Sc3Zr8 [C2/m, #12] was studied in ML-DFT (r2SCAN), where its predicted band gap E_g equals 0.00 eV.